Zn₇Be₅AsP₇(101) slab in P4̄m2 / ML-r2SCAN / surface energy: 0.6 J/m²
MgLa₅ in P6̄2m / ML-r2SCAN / estimated band gap: 0.0 eV
tuite (TCP), missing Ca atom, in the growth regime where the defect forms most readily / ML-r2SCAN with HSE06 band edges (remark: further charges may be stable) / formation energy with Fermi level in mid gap: -1.6 eV
Cd₃Pb/amorphous SiO₂ interface / ML-r2SCAN (remark: a learned potential made the glass) / unrelaxed work of separation: 0.0 J/m²
Ti₄OCl₃ in Pm3̄m / ML-r2SCAN / shear modulus: 30 GPa
Al₂₅.₃Hf₁₀.₈Si₅.₄O₃₅.₁N₂₃.₄ glass / ML-r2SCAN with HSE06's shift (remark: a learned potential made the glass; this method failed a lab check) / estimated Tauc gap: 4.2 eV
Al₂Ga₆Mg in P321 / ML-r2SCAN / formation energy: 0.1 eV per atom
Na (110) deposited on SnO2-ended BaSnO₃ (001) / ML-r2SCAN+rVV10 (remark: this method failed a lab check) / work of separation: 1.7 J/m²
YAlO₃ (yttrium orthoaluminate) in P6₃/mmc, (202̄1) surface / ML-r2SCAN / ionization energy: 5.9 eV
KCr4NbSe8 in Im-3m / ML-r2SCAN / estimated band gap: 0.0 eV
Co3Ti on amorphous ZrO2 with 7 O/nm² between them / ML-r2SCAN (remark: a learned potential made the glass) / unrelaxed work of separation: 3.6 J/m²
ZnLaGeO in P4/nmm / ML-r2SCAN / bulk modulus: 71 GPa
Mn3WO6 in R-3, (01-12) surface / ML-r2SCAN+U / ionization energy: 4.8 eV
Pb₂SnSc₈O₁₄ in Pnma / ML-r2SCAN / formation energy: -3.2 eV per atom
V₂NiK₂O₇ in P2/m / ML-r2SCAN+U and HSE06 / static dielectric constant: 8
NbLi₄KO₅ in P1̄, substitutional Mg impurity at the Li site / ML-DD-RSH-CAM (remark: further charges may be stable) / transition level above valence band (+1/0): 6.1 eV
CdGaBSnP₄ in I4̄ / ML-r2SCAN / bulk modulus: 86 GPa
MoLuO₃(130) slab in Cmcm, from the bulk band edges / ML-r2SCAN / ionization energy: 3.3 eV
BaHf7AsO16 in P21/c / ML-r2SCAN / electronic permittivity: 4.5
Si₂₀.₈La₁₂.₅Y₂.₅O₆₄.₂ glass / ML-HSE06 (remark: a learned potential made the glass) / estimated gap with tail states: 5.8 eV
Pu₂Si₂O₇ in P3̄, neutral missing Pu atom, plutonium chemical potential at its upper limit / ML-r2SCAN / formation energy: 6.4 eV
antimony-tellurium glass (28 at.% Sb and 72 at.% Te) / ML-r2SCAN+D3 (remark: a learned potential made the glass) / estimated gap without tail states: 0.9 eV
RbHgF₃ (100)/ZrSiSe (001) / ML-r2SCAN+rVV10 (remark: this method failed a lab check) / work of separation: 0.9 J/m²
BeHf₄Ge₇(114) slab in I4̄m2 / ML-r2SCAN / surface energy: 1.4 J/m²